Al0.625Ga0.375As0.875P0.125/AlxGa1−xAs (x = 0.375) heterostructure grown on GaAs(001) by ML-HSE06 + SOC => predicted second layer's gap 1.8 eV
Cd0.0625Mg0.9375Se0.6875Te0.3125/InAs on AlSb(001) by ML-HSE06 + SOC => predicted second layer's gap 0.23 eV
In0.375Ga0.625As0.125Sb0.875/InSb heterostructure grown on GaSb(001) by ML-HSE06 + SOC => predicted second layer's gap 0.13 eV
AlAs/GaP heterostructure grown on GaAs(001) by ML-HSE06 + SOC => predicted second layer's gap 1.6 eV
In0.25Ga0.75As0.75Sb0.25/In0.8125Al0.1875As0.0625P0.9375 on GaAs(001) by ML-HSE06 + SOC => predicted second layer's gap 1.8 eV
In0.75Ga0.25As0.4375P0.5625/InAs1−xSbx (x = 0.125) heterostructure grown on InAs(001) by ML-HSE06 + SOC => predicted second layer's gap 0.14 eV
In0.5Al0.0625Ga0.4375As/In0.125Al0.875As0.125Sb0.875 on In0.3125Ga0.6875Sb(001) by ML-HSE06 + SOC => predicted second layer's gap 1.3 eV
In0.5625Ga0.4375As0.875P0.125/In0.9375Ga0.0625As0.1875P0.8125 heterostructure grown on In0.125Ga0.875As(001) by ML-HSE06 + SOC => predicted second layer's gap 1.2 eV
AlxGa1−xP (x = 0.8125)/Ge heterostructure grown on Ge(110) by ML-HSE06 + SOC => predicted second layer's gap 0.7 eV
Hg0.125Cd0.3125Mg0.5625S0.75Te0.25/Al0.0625Ga0.9375P0.875Sb0.125 heterostructure grown on In0.625Ga0.375As(001) by ML-HSE06 + SOC => predicted second layer's gap 0.8 eV
In0.3125Ga0.6875Sb/In0.25Al0.75As0.5Sb0.5 on GaSb(001) by ML-HSE06 + SOC => predicted second layer's gap 1.4 eV
InxAl1−xP (x = 0.5625)/Al0.75Ga0.25As0.6875Sb0.3125 heterostructure grown on GaAs(001) by ML-HSE06 + SOC => predicted second layer's gap 1.3 eV